Predictions of a model fitted to DFT for materials that may not exist (not calculations):

With ML-DFT-r2SCAN, we obtain for Zr3Cr3Ni2Ir2Rh6 in Immm a bare plasma frequency ωpl of 2.90 eV. Calculations on Cd₂MgAs₂ in Ibca, No. 73 with ML-r²SCANh yield a static dielectric constant ε0 of 25.2.